1. Ba2AlTaS6 [R-3m], H_i: an ML model of the study of a defect (r2SCAN+rVV10, against HSE06's band edges) (remark: further charges may be stable) defect's formation energy in mid-gap, under the growth that favours it 0.4 eV
2. CdBe4Te5 [I-4m2], Li on Be's site: an ML model of the study of a defect (r2SCAN+rVV10, against HSE06's band edges) (remark: further charges may be stable) defect's formation energy in mid-gap, under the growth that favours it -0.5 eV
3. BeTe [P63mc], N on Te's site, in the growth that favours it most: ML-r2SCAN+rVV10 with HSE06 band edges (remark: further charges may be stable) formation energy with Fermi level in mid gap 1.6 eV
4. dysprosium orthotantalate [I4_1/a], Pt_i: an ML model of the study of a defect (r2SCAN, against HSE06's band edges) (remark: further charges may be stable) defect's formation energy in mid-gap, under the growth that favours it 4.8 eV
5. SrCuSbOSe2 [P2_1/m], Fe_Sr, at the allowed chemical potentials that minimize its formation energy: ML-r2SCAN with HSE06 band edges (remark: further charges may be stable) formation energy with Fermi level in mid gap 1.6 eV
6. germanium(II) selenide [Pnma], Ga_Ge, at the allowed chemical potentials that minimize its formation energy: ML-r2SCAN+rVV10 with HSE06 band edges (remark: further charges may be stable) formation energy with Fermi level in mid gap 0.8 eV
7. GaTaO4 [Pnc2], Ir on Ga's site: an ML model of the study of a defect (r2SCAN, against HSE06's band edges) (remark: further charges may be stable) defect's formation energy in mid-gap, under the growth that favours it 0.7 eV
8. garnet-type Ca3Zn3Te2O12, La_Ca, at the allowed chemical potentials that minimize its formation energy: ML-r2SCAN with HSE06 band edges (remark: further charges may be stable) formation energy with Fermi level in mid gap -0.7 eV
9. BeAlAsSe [R3m], As_Se: an ML model of the study of a defect (r2SCAN+rVV10, against HSE06's band edges, with one trapped carrier's self-interaction removed) (remark: further charges may be stable) defect's formation energy in mid-gap, under the growth that favours it -0.2 eV
10. Ti3GeO8 [C222], Fe_Ti, at the allowed chemical potentials that minimize its formation energy: ML-r2SCAN with HSE06 band edges (remark: further charges may be stable) formation energy with Fermi level in mid gap 0.8 eV
11. silver bismuth tungstate [C2/m], S_O: an ML model of the study of a defect (r2SCAN, against HSE06's band edges, with one trapped carrier's self-interaction removed) (remark: further charges may be stable) defect's formation energy in mid-gap, under the growth that favours it 3.2 eV
12. Sr2GeSe4 [Ama2], Ni_Ge, at the allowed chemical potentials that minimize its formation energy: ML-r2SCAN+rVV10 with HSE06 band edges (remark: further charges may be stable) formation energy with Fermi level in mid gap 1.9 eV
13. Ag2Ta4O11 [C2/c], N_O: an ML model of the study of a defect (r2SCAN, against HSE06's band edges) (remark: further charges may be stable) defect's formation energy in mid-gap, under the growth that favours it 3.7 eV
14. YBeAlO4 [Pnma], C_i: an ML model of the study of a defect (r2SCAN, against HSE06's band edges) (remark: further charges may be stable) defect's formation energy in mid-gap, under the growth that favours it 5.4 eV
15. Cu2CdSiSeS3 [Cm], In on Cd's site, in the growth that favours it most: ML-r2SCAN with HSE06 band edges (remark: further charges may be stable) formation energy with Fermi level in mid gap 0.5 eV
16. HgCdTe2 [Pmn2_1], Mn_Cd, at the allowed chemical potentials that minimize its formation energy: ML-r2SCAN+rVV10 with HSE06 band edges (remark: further charges may be stable) formation energy with Fermi level in mid gap 0.0 eV
17. Na3AgO2 [Ibam], Sr_Ag, at the allowed chemical potentials that minimize its formation energy: ML-r2SCAN with HSE06 band edges (remark: further charges may be stable) formation energy with Fermi level in mid gap 2.3 eV
18. P2TeS6 [R3], N_S, at the allowed chemical potentials that minimize its formation energy: ML-r2SCAN+rVV10 with HSE06 band edges (remark: further charges may be stable) formation energy with Fermi level in mid gap 2.0 eV
19. CdSiP2 [I-42d], interstitial H, in the growth that favours it most: ML-r2SCAN with HSE06 band edges (remark: further charges may be stable) formation energy with Fermi level in mid gap 1.5 eV
20. SrAs [P-62m], Mo_As, at the allowed chemical potentials that minimize its formation energy: ML-r2SCAN+rVV10 with HSE06 band edges (remark: further charges may be stable) formation energy with Fermi level in mid gap 3.9 eV
21. CdAl4As4Se [R3m], H_i, at the allowed chemical potentials that minimize its formation energy: ML-r2SCAN with HSE06 band edges (remark: further charges may be stable) formation energy with Fermi level in mid gap 1.8 eV
22. AgHgLaTe3 [Cm], V_Hg, at the allowed chemical potentials that minimize its formation energy: ML-r2SCAN+rVV10 with HSE06 band edges (remark: further charges may be stable) formation energy with Fermi level in mid gap 0.6 eV
23. NaB3 [P4/mbm], Mg_Na: an ML model of the study of a defect (r2SCAN, against HSE06's band edges) (remark: further charges may be stable) defect's formation energy in mid-gap, under the growth that favours it 1.1 eV
24. Ge2HfN4 [R-3], Mn on Hf's site: an ML model of the study of a defect (r2SCAN, against HSE06's band edges) (remark: further charges may be stable) defect's formation energy in mid-gap, under the growth that favours it 1.9 eV